Machine-learning estimates, not calculations

Si$_3$N$_4$ [P6$_3$/m], interstitial Ge diffusion, β-phase, q=+1 / ML-DFT (r2SCAN) / migration barrier: 0.15 eV